LiTmZnAs2 [P3m1, No. 156]
functional: ML-r²SCAN
in-plane (ab) hole effective mass: 0.32 m_e

Pb4SnTeSe4 [R3m, No. 160]
functional: ML-r2SCAN+rVV10
in-plane (ab) hole effective mass: 0.167 m_e